Surrogate-model predictions for materials that may not exist:

With ML-r2SCAN, we obtain for Ca₆Th₂Fe₇Cu₆Sn₃ (space group C2/c, monoclinic) a G of 33.5 GPa. Calculations on amorphous Si42Y37Al21 oxynitride with 48% N with ML-r2SCAN+rVV10 (remark: a learned potential made the glass) yield a density of 3.92 g/cm^3. With ML-r2SCAN+rVV10, we obtain for full-Heusler Ba₂AuSb an effective mass of electrons of 0.207 m₀. With ML-r2SCAN, we obtain for a single Lu ↔ Tm site swap in TmLuO₂(O₂) (space group P2₁/m, monoclinic) (charge: 0) a ΔE for site exchange of a nearby atom pair of 0.19 eV.